Estimated by a model fitted to DFT

We ran estimated HSE06 on Li substituting for Al paired with a missing Al atom in α-Al2O3 and found that its reaction energy gain for Li_Al(-2) + v_Al(0) → Li_Al–v_Al(-2) is 0.65 eV.
We ran ML-HSE06 on substitutional Lu on the Si site with a single Mg atom replacing Si as its nearest neighbour in alpha-quartz SiO2 [P3221] and found that its binding energy at E_F = mid-gap is -0.3 eV.
When the nearest-neighbour configuration of the Ag-on-Ge substitution and Ga substituting for Ge in diamond-cubic Ge [Fd-3m] is calculated with ML-HSE06, the binding energy with pair and constituents neutral is 0.55 eV.
When the O_N-K_i complex in β-Si3N4 is calculated with surrogate HSE06, the binding energy (positive if they attract) (O_N(+1) + K_i(+1) → O_N–K_i(+2)) is -0.63 eV.
When Be on Al's site next to Sr on Al's site in wurtzite AlN [P63mc] is calculated with estimated HSE06, the binding energy of the complex formed via Be_Al(-1) + Sr_Al(0) → Be_Al–Sr_Al(-1) is 0.86 eV.
We ran ML-estimated HSE06 on hafnium on the aluminum site paired with magnesium replacing an aluminum atom in zinc-blende AlAs [F-43m] and found that its pair binding energy at total charge 0 is 0.39 eV.
We ran ML-HSE06 on Al replacing a Si atom next to a Mn interstitial in hafnon, HfSiO4 and found that its association energy for Al_Si(-1) + Mn_i(0) → Al_Si–Mn_i(-1) is 0.2 eV.
We ran ML-HSE06 on an extra, interstitial Cr atom beside Zn at a Si site in 3C-SiC [F-43m] and found that its binding energy (attraction positive) for Zn_Si(0) + Cr_i(+2) → Zn_Si–Cr_i(+2) is 2.51 eV.
When the Ca_Ga substitutional defect with Sc at a site normally held by Ga as its nearest neighbour in wurtzite GaN [P63mc] is calculated with ML-estimated HSE06, the defect-pair binding energy for Ca_Ga(0) + Sc_Ga(0) → Ca_Ga–Sc_Ga(0) is 0.03 eV.
When Fe in place of one Ga atom next to K on the In site in crystalline InGaZnO4, with Ga and Zn ordered in rows is calculated with estimated HSE06, the binding energy with pair and constituents neutral is 0.34 eV.
We ran ML-predicted HSE06 on the F_O-Zn_i pair in B4 ZnO and found that its binding energy (positive if they attract) (F_O(+1) + Zn_i(+2) + 2 e⁻ → F_O–Zn_i(+1)) is -0.36 eV.
We ran ML-estimated HSE06 on B on Zr's site next to interstitial O in monoclinic ZrO2 and found that its binding energy of the complex formed via B_Zr(0) + O_i(0) → B_Zr–O_i(0) is 1.3 eV.
When gallium at a tin site next to phosphorus substituting for oxygen in rutile SnO2 is calculated with estimated HSE06, the binding energy of the pair in charge state +2 is 2.58 eV.
When substitutional Se on the As sublattice beside P in place of one B atom in zinc-blende BAs is calculated with ML-HSE06, the binding energy (positive if they attract) (P_B(+1) + Se_As(+1) → P_B–Se_As(+2)) is -0.34 eV.
When a vacancy of In next to interstitial Mn in bixbyite In2O3 is calculated with ML-estimated HSE06, the binding energy (positive if they attract) (v_In(-3) + Mn_i(+2) → v_In–Mn_i(-1)) is 4.51 eV.
When a nearest-neighbor pair of interstitial Fe and Si substituting for In in zinc-blende InP [F-43m] is calculated with ML-HSE06, the binding energy for all-neutral constituents is 0.11 eV.
We ran ML-HSE06 on a vacancy of Ga next to a vacancy of Ga in zinc-blende GaP and found that its binding energy (positive if they attract) (Fermi level at mid-gap) is 0.13 eV.
We ran ML-predicted HSE06 on C in place of one O atom paired with a Sb atom occupying a Si site in orthorhombic Si2N2O and found that its fixed-charge binding energy for C_O(0) + Sb_Si(+1) → C_O–Sb_Si(+1) is 0.75 eV.
We ran estimated HSE06 on a single Cu interstitial and the Hf_Sn substitutional defect on neighbouring sites in litharge-type SnO and found that its neutral binding energy is 0.15 eV.
We ran ML-HSE06 on a complex of beryllium on the tungsten site and phosphorus on the selenium site in bulk 2H-WSe2 and found that its binding energy (Fermi level at the conduction band's bottom) is -1.28 eV.
We ran ML-predicted HSE06 on the Li_La-Li_La complex in hexagonal La2O3 [P-3m1] and found that its complex binding energy, Li_La(-2) + Li_La(-2) → Li_La–Li_La(-4) is -0.29 eV.
We ran estimated HSE06 on interstitial F as a nearest neighbour of the In-on-Hf substitution in polar orthorhombic HfO2 and found that its defect-pair binding energy for In_Hf(0) + F_i(+1) → In_Hf–F_i(+1) is 0.97 eV.
When one Si atom in place of a host C atom directly beside an interstitial Be atom in diamond (C) is calculated with surrogate HSE06, the Fermi-level-dependent binding energy at the valence band's top is -0.11 eV.
When the first-neighbour pair formed by one Si atom in place of a host As atom and C on the Ga sublattice in zinc-blende GaAs is calculated with surrogate HSE06, the binding energy at E_F = the conduction band's bottom is 0.81 eV.
When N on the O site next to Sn at a Ge site in quartz-type GeO2 is calculated with ML-estimated HSE06, the binding energy of the +3 complex is 0.73 eV.
When Se substituting for Si next to a K atom at an interstitial site in diamond cubic Si [Fd-3m] is calculated with ML-predicted HSE06, the equilibrium binding energy at the conduction band's bottom is 0.56 eV.
When F on As's site next to Y on In's site in CuAu-I ordered InGaAs2 (an ordered alloy) is calculated with estimated HSE06, the binding energy (positive if they attract) (F_As(0) + Y_In(0) → F_As–Y_In(0)) is 0.81 eV.
When In substituting for Mg and a vacant O site side by side in MgO [Fm-3m] is calculated with ML-predicted HSE06, the stabilization energy of the pair in In_Mg(+1) + v_O(0) → In_Mg–v_O(+1) is 1.09 eV.
When interstitial Li next to interstitial Ni in zinc-blende ZnSe is calculated with estimated HSE06, the binding energy (attraction positive) for Li_i(+1) + Ni_i(+1) → Li_i–Ni_i(+2) is -0.29 eV.
When N on the S sublattice as a nearest neighbour of Fe substituting for W in bulk 2H-WS2 is calculated with estimated HSE06, the binding energy (positive if they attract) (between neutral defects) is 0.1 eV.
When the La_Cu-S_O complex in Cu2O [Pn-3m] is calculated with ML-predicted HSE06, the charge-neutral pair binding energy is 0.11 eV.
We ran estimated HSE06 on Zn on Zr's site next to interstitial F in HfZrO4 [Pc] (an ordered alloy) and found that its binding energy (positive if they attract) (Zn_Zr(-2) + F_i(-1) → Zn_Zr–F_i(-3)) is 0.12 eV.